# Values estimated by a neural network for possibly hypothetical materials

Formula; Symmetry; System; Functional; Remark; Result
ZrCu₆Si₂(110) slab; P4/mmm; -; ML-RPBE; -; CO adsorption energy (RPBE) -1.03 eV
Al host with Ba solute at T = 500 K; -; -; ML-r²SCAN; -; grain-boundary segregation free energy ΔG_seg -2.25 eV
Gd₃InO₆; P4₂/n; -; ML-HSE06, on the structure from r2SCAN; -; ion-clamped dielectric constant from the HSE06 hybrid functional 3.92
ScNi₄Sb; F4̄3m; -; ML-r²SCAN; -; predicted bandgap energy 0.00 eV
Sn₄Se₃S; P1̄; neutral vacant Sn site, Sn-rich; ML-r2SCAN+rVV10; -; ΔE_f 1.60 eV
monolayer MoS2 on Rh(111); -; -; ML-r2SCAN+rVV10 with HSE06 band edges; this method failed a lab check; barrier height Φ_Bn 0.86 eV
amorphous SiO₂/HfO₂ with a mixed-oxide dipole layer (75% Zr, 25% Al); -; -; ML-r²SCAN; "a learned potential made the glass; this method failed a lab check; the HfO2 is largely crystalline"; Vth change -0.028 V
CaMgSi; Pnma; -; ML-HSE; -; electronic part of the relative permittivity (ε_el) 15.8
FeCrO₃; R3̄; Cr vacancy (Va_{Cr}) diffusion, ion charge: 3, path: the easiest; ML-r2SCAN on a learned potential's paths; -; migration energy 2.45 eV
LiAlSiO4; Pca21; -; ML-r²SCAN; -; effective hole mass 7.3 mₑ
SiO₂-B₂O₃-ZnO-CaO glass (25.5 mol% ZnO, 21.2 mol% B₂O₃ and 4.8 mol% CaO, balance SiO₂); -; -; ML-r²SCAN; a learned potential made the glass; static k value 5.46
Ti₃Cr₆As₄C₂S₃; P2₁2₁2₁; -; ML-r2SCAN+rVV10; -; heat of formation -0.72 eV/atom
Sr₂Hf₃Zr₄Ir₆Rh₁₂; Cm; -; ML-r²SCAN; -; bulk modulus 182 GPa
monolayer ZrS2 on NbS2; -; -; ML-r2SCAN+rVV10 with HSE06 band edges; this method failed a lab check; barrier height Φ_Bn 1.13 eV
amorphous Zr63Sc37 oxide; -; -; ML-r2SCAN with HSE06's shift; "a learned potential made the glass; this method failed a lab check"; predicted Tauc gap 5.15 eV
Ni₂TiGe; R3m; -; ML-r²SCAN; -; predicted bandgap energy 0.00 eV